Estimates for ideal, clean interfaces

Fd-3m HfMo2(110) on F-43m ZnS(110); surrogate r2SCAN+rVV10 (remark: this method failed a lab check: work of separation); separation work: 2.69 J/m2
Al(001) bonded to Al2O3(11−20) (corundum structure); surrogate r2SCAN+rVV10 (remark: this method failed a lab check: a work of adhesion's change between two substrates); ideal work of separation (W_sep): 1.28 J/m2
Pb(001) bonded to Si-terminated CoSi(111) (FeSi type); surrogate r2SCAN+rVV10 (remark: this method has passed no lab check, and failed one on pairs that react); ideal work of separation (W_sep): 1.89 J/m2
antifluorite Na2Te(110)/orthorhombic Sr3GeO(100); surrogate r2SCAN+rVV10; separation work: 0.65 J/m2
Fd-3m LiGa(110) on Fm-3m Cu(110); surrogate r2SCAN+rVV10; separation work: 2.65 J/m2
bcc Cs(110)/orthorhombic Nb2C(100); surrogate r2SCAN+rVV10; separation work: 0.76 J/m2
P63/mmc InGaO3(0001) on Fm-3m PbS(110); surrogate r2SCAN+rVV10; separation work: 0.62 J/m2
L12 ThRh3(100)/L10 MnPt(001); surrogate r2SCAN+rVV10; separation work: 5.98 J/m2
Pm-3m HoTl(110) on Fm-3m CdF2(110); surrogate r2SCAN+rVV10 (remark: this method failed a lab check: work of separation); separation work: 2.64 J/m2
P63/mmc Ti(0001) on P-3m1 Sb2Te(0001); surrogate r2SCAN+rVV10; separation work: 2.3 J/m2
monoclinic TaSe3(001)/orthorhombic Al2TiO5(010); surrogate r2SCAN+rVV10 (remark: this method failed a lab check: work of separation); separation work: 0.58 J/m2
tetragonal Ba3SiO5(001)/cubic K2SnCl6(100); surrogate r2SCAN+rVV10; separation work: 0.57 J/m2
hexagonal TlInS2(0001)/trigonal Pr2O2S(0001); surrogate r2SCAN+rVV10; separation work: 0.32 J/m2
Y(0001) on GeO2(100) (rutile structure); surrogate r2SCAN+rVV10 (remark: this method failed a lab check: a work of adhesion's change between two substrates); ideal work of separation (W_sep): 4.52 J/m2
TaN(10-10) (P-62m)/orthorhombic HfSi2(010); surrogate r2SCAN+rVV10; separation work: 3.68 J/m2
hexagonal Be(10-11)/tetragonal Nb3B2(111); surrogate r2SCAN+rVV10; separation work: 4.25 J/m2